Estimates for ideal, clean interfaces

Formula  Method  Remark  Work of separation [J/m²]
interface between CuPd (110) and Ta2O5 (100)  estimated r2SCAN+rVV10  this method failed a lab check: a work of adhesion's change between two substrates  1.1
orthorhombic CsS (011)/orthorhombic Gd3NbO7 (111)  estimated r2SCAN+rVV10  -  1.1
hexagonal close-packed Os (10-10)/orthorhombic Cr3C2 (001)  estimated r2SCAN+rVV10  -  6
hexagonal Ru (0001)/cubic Ca3SnO (110)  estimated r2SCAN+rVV10  this method failed a lab check: work of separation  1.7
hexagonal Tc (0001)/cubic LaSe (100)  estimated r2SCAN+rVV10  -  2.1
cubic Co2MnSi (110)/orthorhombic GdScO3 (001)  estimated r2SCAN+rVV10  this method failed a lab check: work of separation  1.9
cubic NaBr (110)/cubic GaAs (110)  estimated r2SCAN+rVV10  -  0.6
cubic Cs2GeF6 (110)/zinc-blende BN (110)  estimated r2SCAN+rVV10  -  0.4